Approximate values: calculated results with some random noise added.

At the approximate hybrid DFT (HSE06) level, the migration energy along [0 0 1] for Ni hopping between interstitial positions in polar orthorhombic HfO2 (charge state +2, unpaired electrons: 2) is 2.3 eV.
System: N migration by the interstitial mechanism in BAs (F-43m, zinc-blende, charge +1); functional: approximate hybrid DFT (HSE06); barrier to long-range migration in three dimensions: 1.7 eV.
Note on Zn migration by the interstitial mechanism in HfSiO4 (I41/amd, zircon-type, charge 0): migration energy along [0 0 1] with approximate hybrid DFT (HSE06) is 0.17 eV.
Based on approximate hybrid DFT (HSE06), the barrier to long-range migration in three dimensions for Si hopping between interstitial positions in anatase TiO2 (charge state +4) is estimated at about 2.04 eV.
The barrier to long-range migration in three dimensions that approximate hybrid DFT (HSE06) assigns to Ru hopping between interstitial positions in fluorite-type CaF2 (charge state +1, unpaired electrons: 3) (remark: 1 of the search's elastic bands or relaxations gave no result, which could hide a lower path; r2SCAN's barrier changed by -0.36 eV from the smaller supercell to the larger, so it may not be converged in the cell's size) is 2.49 eV.
With exchange and correlation described by approximate DFT (r2SCAN), the Em (along [0 1 1] and possibly other directions) for diffusion of the Mn_Co-V_Co complex in fluorite-type CoSi2 (remark: The search reached its limit of time before it had tried every likely hop, so a lower path is likelier than usual) is 1.8 eV.
For C migration by the vacancy mechanism in La2O3 (P-3m1, hexagonal, on O's site, paired with a vacancy of O, charge 0), we find the approximate hybrid DFT (HSE06) migration energy in the (0 0 1) plane to be 1.44 eV.
For a system consisting of diffusion of the S_Si-V_Si complex in 3C-SiC (charge state 0, unpaired electrons: 2), the approximate DFT (r2SCAN) barrier to long-range migration in three dimensions is 4.2 eV.
With exchange and correlation described by approximate hybrid DFT (HSE06), the barrier to long-range migration in three dimensions for diffusion of the S_N-V_N complex in hexagonal BN (charge state +2) (remark: The guest and the vacancy have formal charges of one sign, so they may repel, and be kept together only by the definition; At the highest saddle the closed shell isn't the lowest electronic state) is about 5.40 eV.
The value we adopt for the approximate DFT (r2SCAN) migration energy along [0 0 1] of Cr hopping between interstitial positions in β-Si3N4 (charge state +1, unpaired electrons: 5) is about 0.46 eV.
The approximate DFT (r2SCAN) number for the barrier to long-range migration in three dimensions of Pt hopping between interstitial positions in ordered zinc-blende In0.5Ga0.5As (charge state 0) is 0.28 eV.
